Estimates for ideal, clean interfaces

Fm-3m ThP(100) on P6/mmm LaZn5(10-10) / ML-predicted r²SCAN+rVV10 / interfacial work of separation 1.87 J/m^2
CrB4 (101) on a MnGa (001) substrate / ML-predicted r²SCAN+rVV10 / interfacial work of separation 4.04 J/m^2
Cr (110) bonded to B-terminated aluminium diboride-structured MgB2 (0001) / ML-predicted r²SCAN+rVV10 (remark: this method has passed no lab check, and failed one on pairs that react) / interfacial work of separation 5.99 J/m^2
hexagonal MoTe2 (0001) on a CsN3 (112) substrate / ML-predicted r²SCAN+rVV10 / interfacial work of separation 0.23 J/m^2
Pd3Sn (111) on a LaCd (111) substrate / ML-predicted r²SCAN+rVV10 / interfacial work of separation 2.6 J/m^2
Au (111) bonded to wurtzite-structured AlN (10−10) / ML-predicted r²SCAN+rVV10 (remark: this method failed its lab check) / interfacial work of separation 1.88 J/m^2
NbPd3 (001) on a CaZnF4 (001) substrate / ML-predicted r²SCAN+rVV10 (remark: this method failed a lab check: work of separation) / interfacial work of separation 1.85 J/m^2
I-42m V3S(110) on C2/c LuNbO4(110) / ML-predicted r²SCAN+rVV10 (remark: this method failed a lab check: work of separation) / interfacial work of separation 1.51 J/m^2
Cmce KO(110) on F-43m GaP(110) / ML-predicted r²SCAN+rVV10 / interfacial work of separation 0.68 J/m^2
V3B4 (001) on a c-BN (110) substrate / ML-predicted r²SCAN+rVV10 (remark: this method failed a lab check: work of separation) / interfacial work of separation 2.43 J/m^2
PtGe2 (010) on a KMnF3 (111) substrate / ML-predicted r²SCAN+rVV10 (remark: this method failed a lab check: work of separation) / interfacial work of separation 0.85 J/m^2
Zr (0001) on a SiC2N4 (111) substrate / ML-predicted r²SCAN+rVV10 (remark: this method failed a lab check: work of separation) / interfacial work of separation 2.5 J/m^2